Machine-learning estimates, not calculations

At the surrogate HSE06 level, a complex of the Fe_Si substitutional defect and P at a site normally held by O at nearest-neighbour separation in HfSiO4 (I41/amd) (remark: shallow levels aren't counted) shows a ε(0/-1) − E_V of 3.4 eV.

At the surrogate HSE06 level, a complex of aluminum in place of one boron atom and chlorine at a nitrogen site in h-BN (P63/mmc) (remark: shallow levels aren't counted) shows a 0/-1 ionization level above the VBM of 4.58 eV.

According to ML-HSE06, a complex of calcium substituting for aluminum and substitutional tin on the aluminum sublattice in wurtzite AlN (P63mc) (remark: shallow levels aren't counted) has a location of ε(+2/+1) above the valence band edge of 0.11 eV.

At the surrogate HSE06 level, the Ni_B substitutional defect paired with As at a site normally held by B at nearest-neighbour distance in zinc-blende BAs (remark: shallow levels aren't counted) shows a position of the +2/+1 level above the VBM of 0.05 eV.

According to surrogate HSE06, an In_Hf substitution next to an extra, interstitial Cr atom in ferroelectric orthorhombic HfO2 (remark: shallow levels aren't counted) has a ε(+1/0) referenced to the valence band edge of 3.23 eV.

At the surrogate HSE06 level, the nearest-neighbour configuration of Ag at a site normally held by Hf and Li at a site normally held by Zr in HfZrO4 (Pc) (an ordered alloy) (remark: shallow levels aren't counted) shows a thermodynamic +1/0 level above the valence band of 0.55 eV.

According to ML-estimated HSE06, a single K atom replacing Si in the first coordination shell of a single As atom replacing Ge in SiGe, ordered as zinc blende (the real alloy is random) (remark: shallow levels aren't counted) has a (+1/0) level measured from the valence band maximum of 0.12 eV.

At the estimated HSE06 level, the Be_Zr-Li_i pair in monoclinic ZrO2 (remark: shallow levels aren't counted) shows a thermodynamic charge transition level (+1/-1) from the valence band of 1.19 eV.

At the estimated HSE06 level, a nearest-neighbor pair of interstitial O and C at an O site in bixbyite Y2O3 (remark: shallow levels aren't counted) shows a transition level above valence band (-2/-4) of 4.56 eV.

According to ML-HSE06, the O_Sb-Be_i pair in zinc-blende GaSb (remark: shallow levels aren't counted) has a transition level above valence band (+1/-1) of 0.59 eV.

At the ML-estimated HSE06 level, the K interstitial with P substituting for Si as its nearest neighbour in orthorhombic Si2N2O (remark: shallow levels aren't counted) shows a E(0/-2) − E_VBM of 5.18 eV.

At the ML-estimated HSE06 level, Mo on In's site next to interstitial Cr in bixbyite In2O3 (Ia-3) (remark: shallow levels aren't counted) shows a E(+6/+5) − E_VBM of 0.61 eV.

At the ML-estimated HSE06 level, Ti substituting for Zn and a single Cr interstitial side by side in zinc-blende ZnSe (F-43m) (remark: shallow levels aren't counted) shows a location of ε(+2/+1) above the valence band edge of 1.11 eV.

According to estimated HSE06, Cd substituting for Al and the Hf_Al substitutional defect on neighbouring sites in theta-Al2O3 (remark: shallow levels aren't counted) has a thermodynamic charge transition level (-1/-2) from the valence band of 6.12 eV.

At the surrogate HSE06 level, Ag occupying one Si site in the first coordination shell of F at an interstitial site in diamond cubic Si (Fd-3m) (remark: shallow levels aren't counted) shows a +1/0 thermodynamic level (from VBM) of 0.44 eV.

At the estimated HSE06 level, a Cl atom occupying a S site paired with In on the Mo site in 2H-MoS2 (P63/mmc) (remark: shallow levels aren't counted) shows a 0/-1 thermodynamic level (from VBM) of 0.01 eV.

According to ML-estimated HSE06, Sb on the In sublattice adjacent to a single In atom replacing P in zinc-blende InP (remark: shallow levels aren't counted) has a ε(+1/0) referenced to the valence band edge of 0.48 eV.

At the ML-estimated HSE06 level, Ta substituting for Ga adjacent to the Cl_As substitutional defect in In0.5Ga0.5As, with In and Ga in alternate (001) planes (the real alloy is mostly random) (remark: shallow levels aren't counted) shows a transition level above valence band (+1/0) of 0.6 eV.

According to ML-predicted HSE06, the Fe-on-Ti substitution directly beside one F atom in place of a host O atom in anatase TiO2 (I41/amd) (remark: shallow levels aren't counted) has a E(+1/0) − E_VBM of 1.34 eV.

According to ML-predicted HSE06, B on Si's site next to Mg on Si's site in 4H-SiC (remark: shallow levels aren't counted) has a transition level above valence band (+1/0) of 0.13 eV.

At the ML-estimated HSE06 level, Zr on Ga's site next to interstitial C in cubic GaAs (remark: shallow levels aren't counted) shows a transition level above valence band (0/-1) of 1.25 eV.

At the ML-HSE06 level, Cd at a site normally held by Si directly beside Ge occupying one Si site in α-quartz SiO2 (remark: shallow levels aren't counted) shows a thermodynamic charge transition level (0/-1) from the valence band of 1.86 eV.

According to estimated HSE06, the 1NN complex of the F interstitial with a single Fe interstitial in hexagonal La2O3 (P-3m1) (remark: shallow levels aren't counted) has an energy of the 0/-1 transition above the valence band top of 3.6 eV.

According to ML-estimated HSE06, C on Sn's site next to Lu on Sn's site in rutile SnO2 (remark: shallow levels aren't counted) has a transition level above valence band (+2/+1) of 0.18 eV.